Estimates, from a fitted model

Each compound, then its ML-estimated zero-frequency dielectric constant
Ca0.12Ba0.88TiGeO5, 31.0
CsGdNb2O7, 52
Mn2(OH)3I, 8.2
HoH4Br3O11, 7.2
SrZr(SiO3)3, 8.0
Sr3CuO4 (space group #225), 12.7
KCdSb, 15.0
SrYO3, 19.9
CaCSi3S9, 7.4
CaRu0.42Ir0.58O3, 17.1
MgTiNb2O8, 24.9
Ba0.94Sr0.06Co2As2O8, 10.5
HoPrO3, 23.8
RbZnBr3, 7.0
SnPdO3, 11.3
HYMoWO8, 10.9